Estimates from a network trained on simulations for materials that may not exist:

We ran ML-DFT (r2SCAN) on Ca6MgZn2Sn3 [P4/mmm] and found that its shear modulus of elasticity is 27 GPa.

When CaFe$_{2}$F$_{6}$ [P4$_{2}$/mnm] is calculated with ML-DFT (r2SCAN), the shear modulus of elasticity is 28 GPa.

When LiZr$_{6}$CoNiRu [Amm2] is calculated with ML-DFT (r2SCAN), the shear modulus of elasticity is 38 GPa.

When C$_{14}$O$_{14}$MnN$_{10}$ [P2$_{1}$/c] is calculated with ML-r²SCAN+rVV10, the shear modulus of elasticity is 8 GPa.